# Values estimated by a neural network for known or invented materials

Q: What does an ML model of the study of a defect (r2SCAN+rVV10, against HSE06's band edges) give for hydrogen in an interstitial position in anti-K2NiF4-type Ca$_4$Bi$_2$O (remark: further charges may be stable)?
A: The ΔH$_f$ of the defect at E$_F$ = E$_{VBM}$ + E$_g$/2 in its most favorable growth limit is 1.19 eV.

Task: estimate the ML-r2SCAN with HSE06 band edges result for Re on Mo's site in Al2Mo3O12 in Pbcn (in the growth that favours it most) (remark: further charges may be stable).
Answer: defect formation energy at mid-gap 0.98 eV

Task: estimate the ML-r2SCAN+rVV10 with HSE06 band edges result for an erbium-site vacancy in rhombohedral KErS$_2$ in R$\bar{3}$m, No. 166 (in the growth that favours it most) (remark: further charges may be stable).
Answer: defect formation energy at mid-gap 2.56 eV

Q: What does an ML model of the study of a defect (r2SCAN, against HSE06's band edges) give for interstitial Li in ZnGeO3 in R-3 (remark: further charges may be stable)?
A: The ΔH$_f$ of the defect at E$_F$ = E$_{VBM}$ + E$_g$/2 in its most favorable growth limit is 0.18 eV.

Task: estimate the ML model of the study of a defect (r2SCAN, against HSE06's band edges) result for copper in an interstitial position in orthorhombic Tl$_2$Cd$_2$(SO$_4$)$_3$ in P2$_1$2$_1$2$_1$, No. 19 (remark: further charges may be stable).
Answer: ΔH$_f$ of the defect at E$_F$ = E$_{VBM}$ + E$_g$/2 in its most favorable growth limit 1.58 eV

Task: estimate the ML-r2SCAN with HSE06 band edges result for a titanium dopant on a lanthanum site in tetragonal La$_2$Cu$_2$O$_2$TeS in P4mm, No. 99 (in the growth that favours it most) (remark: further charges may be stable).
Answer: defect formation energy at mid-gap 1.81 eV

Task: estimate the ML-r2SCAN+rVV10 with HSE06 band edges result for Si on Ga's site in CuGaTe2 in I-42d (in the growth that favours it most) (remark: further charges may be stable).
Answer: defect formation energy at mid-gap 0.85 eV

Q: What does ML-r2SCAN+rVV10 with HSE06 band edges give for Ni on Mg's site in MgAl2S4 in R-3m (in the growth that favours it most) (remark: further charges may be stable)?
A: The defect formation energy at mid-gap is 0.18 eV.

Q: What does ML-r2SCAN with HSE06 band edges give for sodium in an interstitial position in tetragonal AgCd$_2$AlS$_4$ in I$\bar{4}$2m, No. 121 (in the growth that favours it most) (remark: further charges may be stable)?
A: The defect formation energy at mid-gap is 1.09 eV.

Q: What does ML-r2SCAN+rVV10 with HSE06 band edges give for a titanium dopant on an aluminum site in triclinic Al$_2$Si$_4$O$_{11}$ in P$\bar{1}$, No. 2 (in the growth that favours it most) (remark: further charges may be stable)?
A: The defect formation energy at mid-gap is 0.55 eV.

Q: What does ML-r2SCAN with HSE06 band edges give for an aluminum dopant on a titanium site in orthorhombic CaTi$_2$O$_5$ in Pbam, No. 55 (in the growth that favours it most) (remark: further charges may be stable)?
A: The defect formation energy at mid-gap is 0.44 eV.

Q: What does ML-r2SCAN with HSE06 band edges give for a nitrogen dopant on an oxygen site in rhombohedral LiNbO$_3$ in R$\bar{3}$, No. 148 (in the growth that favours it most) (remark: further charges may be stable)?
A: The defect formation energy at mid-gap is 2.18 eV.

Task: estimate the ML model of the study of a defect (r2SCAN+rVV10, against HSE06's band edges) result for a silicon self-interstitial in monoclinic SiAs in C2/m, No. 12 (remark: further charges may be stable).
Answer: ΔH$_f$ of the defect at E$_F$ = E$_{VBM}$ + E$_g$/2 in its most favorable growth limit 2.50 eV

Q: What does ML-r2SCAN+rVV10 with HSE06 band edges give for an aluminum dopant on a tin site in trigonal KSn$_2$SbSe$_6$ in P$\bar{3}$1m, No. 162 (in the growth that favours it most) (remark: further charges may be stable)?
A: The defect formation energy at mid-gap is 0.32 eV.

Task: estimate the ML-r2SCAN with HSE06 band edges result for Ge on Ag's site in Ag2GePbS4 in I-42m (in the growth that favours it most) (remark: further charges may be stable).
Answer: defect formation energy at mid-gap 1.14 eV

Q: What does ML-r2SCAN with HSE06 band edges give for Ag on Ge's site in Ag2GeS3 in Imm2 (in the growth that favours it most) (remark: further charges may be stable)?
A: The defect formation energy at mid-gap is 1.41 eV.

Task: estimate the ML-r2SCAN+rVV10 with HSE06 band edges result for a sulfur dopant on an oxygen site in monoclinic MoO(P$_2$O$_7$) in C2/m, No. 12 (in the growth that favours it most) (remark: further charges may be stable).
Answer: defect formation energy at mid-gap 0.95 eV

Task: estimate the ML model of the study of a defect (r2SCAN, against HSE06's band edges) result for a silver-on-zinc antisite defect in monoclinic Ag$_2$ZnSiTe$_3$S in Cm, No. 8 (remark: further charges may be stable).
Answer: ΔH$_f$ of the defect at E$_F$ = E$_{VBM}$ + E$_g$/2 in its most favorable growth limit -0.24 eV

Task: estimate the ML model of the study of a defect (r2SCAN+rVV10, against HSE06's band edges) result for hydrogen in an interstitial position in monoclinic Ag$_2$HgGeTe$_2$Se$_2$ in C2, No. 5 (remark: further charges may be stable).
Answer: ΔH$_f$ of the defect at E$_F$ = E$_{VBM}$ + E$_g$/2 in its most favorable growth limit 1.14 eV

Q: What does ML-r2SCAN with HSE06 band edges give for an iron dopant on a copper site in triclinic Cu$_2$MoO$_4$ in P$\bar{1}$, No. 2 (in the growth that favours it most) (remark: further charges may be stable)?
A: The defect formation energy at mid-gap is 1.43 eV.

Task: estimate the ML model of the study of a defect (r2SCAN+rVV10, against HSE06's band edges, with one trapped carrier's self-interaction removed) result for a chlorine dopant on a sulfur site in orthorhombic Zn$_2$GeS$_4$ in Pmn2$_1$, No. 31 (remark: further charges may be stable).
Answer: ΔH$_f$ of the defect at E$_F$ = E$_{VBM}$ + E$_g$/2 in its most favorable growth limit 1.02 eV

Task: estimate the ML-r2SCAN with HSE06 band edges result for a nitrogen dopant on a sulfur site in orthorhombic La$_2$SnS$_5$ in Pbam, No. 55 (in the growth that favours it most) (remark: further charges may be stable).
Answer: defect formation energy at mid-gap 2.46 eV

Q: What does ML-r2SCAN with HSE06 band edges give for an indium-on-zinc antisite defect in monoclinic Zn$_4$S(InS$_4$)$_2$ in P2$_1$/c, No. 14 (in the growth that favours it most) (remark: further charges may be stable)?
A: The defect formation energy at mid-gap is 0.52 eV.

Q: What does ML-r2SCAN with HSE06 band edges give for a silver dopant on an indium site in rhombohedral In$_6$WO$_{12}$ in R$\bar{3}$, No. 148 (in the growth that favours it most) (remark: further charges may be stable)?
A: The defect formation energy at mid-gap is 2.14 eV.

Q: What does an ML model of the study of a defect (r2SCAN, against HSE06's band edges) give for tantalum in an interstitial position in cubic Sc$_2$Si$_2$O$_7$ in Fd$\bar{3}$m, No. 227 (remark: further charges may be stable)?
A: The ΔH$_f$ of the defect at E$_F$ = E$_{VBM}$ + E$_g$/2 in its most favorable growth limit is 4.68 eV.

Q: What does ML-r2SCAN+rVV10 with HSE06 band edges give for a sulfur-on-copper antisite defect in orthorhombic Cu$_2$GeS$_3$ in Cmc2$_1$, No. 36 (in the growth that favours it most) (remark: further charges may be stable)?
A: The defect formation energy at mid-gap is 2.47 eV.

Task: estimate the ML model of the study of a defect (r2SCAN, against HSE06's band edges) result for hydrogen in an interstitial position in arsenopyrite-type IrN$_2$ (remark: further charges may be stable).
Answer: ΔH$_f$ of the defect at E$_F$ = E$_{VBM}$ + E$_g$/2 in its most favorable growth limit 2.79 eV

Q: What does an ML model of the study of a defect (r2SCAN, against HSE06's band edges) give for F on O's site in Ca3Si2O7 in P21/c (remark: further charges may be stable)?
A: The ΔH$_f$ of the defect at E$_F$ = E$_{VBM}$ + E$_g$/2 in its most favorable growth limit is 0.14 eV.

Task: estimate the ML model of the study of a defect (r2SCAN, against HSE06's band edges, with one trapped carrier's self-interaction removed) result for an aluminum dopant on a germanium site in α-Ge$_3$N$_4$ (remark: further charges may be stable).
Answer: ΔH$_f$ of the defect at E$_F$ = E$_{VBM}$ + E$_g$/2 in its most favorable growth limit 0.63 eV

Task: estimate the ML-r2SCAN with HSE06 band edges result for a tantalum dopant on an indium site in tetragonal CuInSe$_2$ in I$\bar{4}$2d, No. 122 (in the growth that favours it most) (remark: further charges may be stable).
Answer: defect formation energy at mid-gap 1.28 eV

Task: estimate the ML model of the study of a defect (r2SCAN+rVV10, against HSE06's band edges) result for an yttrium dopant on a copper site in orthorhombic CuMn$_2$S$_3$ in Ibam, No. 72 (remark: further charges may be stable).
Answer: ΔH$_f$ of the defect at E$_F$ = E$_{VBM}$ + E$_g$/2 in its most favorable growth limit 2.36 eV

Q: What does ML-r2SCAN+rVV10 with HSE06 band edges give for hydrogen in an interstitial position in monoclinic Mg$_2$MnSe$_3$ in Cc, No. 9 (in the growth that favours it most) (remark: further charges may be stable)?
A: The defect formation energy at mid-gap is 1.97 eV.